Estimates for ideal, clean interfaces

Calculations on Y(0001) on a rutile-structured IrO2(101) substrate with ML-r2SCAN+rVV10 (remark: this method has passed no lab check, and failed one on pairs that react) yield an ideal work of separation of 5.82 J m-2. With ML-r2SCAN+rVV10, we obtain for FeNi3(111) on LaS(100) an ideal work of separation of 2.2 J m-2. With ML-r2SCAN+rVV10, we obtain for Pd3B(010) on LaPt2(111) an ideal work of separation of 3.44 J m-2. Calculations on P63/mmc Zr2InN(0001) on R-3m Ba3P2O8(0001) with ML-r2SCAN+rVV10 (remark: this method failed a lab check: work of separation) yield an ideal work of separation of 0.45 J m-2. With ML-r2SCAN+rVV10, we obtain for PtTe2(0001) on hexagonal CdS(11-20) (remark: this method failed a lab check: work of separation) an ideal work of separation of 0.29 J m-2. With ML-r2SCAN+rVV10, we obtain for PtGe2(010) on Ti3Al(0001) an ideal work of separation of 3.21 J m-2. With ML-r2SCAN+rVV10, we obtain for Pt(111) on a N-terminated δ-MoN-structured MoN(11−20) substrate (remark: this method has passed no lab check, and failed one on pairs that react) an ideal work of separation of 1.94 J m-2. With ML-r2SCAN+rVV10, we obtain for SrAg5(0001) on hexagonal NbN(10-11) an ideal work of separation of 2.36 J m-2.